Approximate values: calculated results with some random noise added.

The approximate DFT-r2SCAN value of the maximum E_saddle among steps that move the dopant for vacancy-mediated nickel diffusion on the zirconium sublattice in ZrN (zirconium nitride) (Fm3̄m, cubic, rock-salt) is about 2.58 eV.
As for the N(O)–N(O) center in ordered Hf₀.₅Zr₀.₅O₂ (Pc, monoclinic, chemically ordered alloy), the metastable Ec − ε(1−/2−) with approximate DFT-HSE06 comes out at 3.11 eV.
Approximate DFT-HSE06 complex binding energy for neutral defects (positive = bound) for the Ge(Si)–Mg(Si) center in 4H-silicon carbide: about -0.41 eV.
Based on approximate DFT-HSE06, the complex binding energy for neutral defects (positive = bound) for the Cl(O)–Mg(Cu) center in cuprite (cuprous oxide) (remark: Cl_O–Mg_Cu(0) can rearrange into a lower defect; Cl_O–Mg_Cu can rearrange into a lower defect) is estimated at 1.75 eV.
We report the approximate DFT-HSE06 complex binding energy for Fermi energy at mid-gap (positive = bound) for the Si(La)–Si(La) center in hexagonal lanthanum oxide as about -0.5 eV.
With the approximate r²SCAN (VASP, relaxed) functional, the E_seg (bulk → site) for Ga in a void of the film (site 2, with 2 Ti and 5 Si as neighbours) at a contact of amorphous Ti0.50Si0.50 on Si, sample 25 works out to about -0.6 eV.
The entry for P2/c ScTaO4(010) on R-3m BaNiF6(10-10) records the approximate r²SCAN+rVV10 with HSE06 band edges valence band step from BaNiF₆ to ScTaO₄ as 2.43 eV.
We report the approximate r²SCAN+rVV10 with HSE06 band edges conduction band step from MoS₂ to HfS₂ for a vertical HfS₂/MoS₂ heterostructure of monolayers as about -0.4 eV.
With the approximate DFT-r2SCAN functional, the ε(0/2−) − Ev for Ge on Si's site next to Ge on Si's site in alpha-quartz SiO2 (P3221) (remark: Ge_Si–Ge_Si(-2) has rearranged away from the named sites; some electrons of Ge_Si–Ge_Si(-2) may be the host's own; the host may rearrange around Ge_Si–Ge_Si(-2)) works out to 5.81 eV.
Entry for a substitutional Sn impurity (Ga or In site) at the In₀.₂₅Ga₀.₇₅N/GaN(0001) interface (2.85 x 10^14 cm^-2): approximate DFT-r2SCAN energy of segregation to the interface from within GaN = -0.35 eV.
With approximate r²SCAN (VASP, relaxed), the E_seg (bulk → site) for Se_Si at the a-Ti₀.₅₀Si₀.₅₀/Si contact (plane 2, site 1, 4 Si neighbours, sample 23) is about -0.95 eV.
This section concerns S on O's site next to interstitial Li in wurtzite ZnO (P63mc), whose complex binding energy for neutral defects (positive = bound) in approximate DFT-HSE06 is 0.31 eV.
For the F(O)–Hf(Al) center in corundum (alumina), the complex binding energy for (F(O)-Hf(Al))′′ from F(O)′ + Hf(Al)′ (positive = bound) at the approximate PBE0 level of theory is 2.43 eV.
Approximate DFT-HSE06 | Al on C's site in C (Fd-3m) | ε(1+/0) − Ev | about 0.04 eV
For Li as an interstitial at the interface of Ge on Si(001) (1.69×10¹⁴ per cm²), we find the approximate DFT-HSE06 E(interstitial in Si interior) − E(main interface site) to be 0.0 eV.
Next is As in place of N at the interface of AlN on GaN(0001) (2.85×10¹⁴ per cm²), where approximate DFT-HSE06 puts the energy of segregation to the interface from within GaN at 0.03 eV.
Question: For vacancy-mediated silver diffusion on the iridium sublattice in Ir (iridium) (Fm3̄m, cubic, fcc), what is the Ea for diffusion in approximate DFT-r2SCAN? Answer: 3.8 eV.
If you need the migration barrier in the (0 0 1) plane for vacancy-mediated chromium diffusion on the tantalum sublattice in TaN (tantalum nitride) (P6̄m2, hexagonal, WC-type), approximate DFT-r2SCAN gives 3.41 eV.
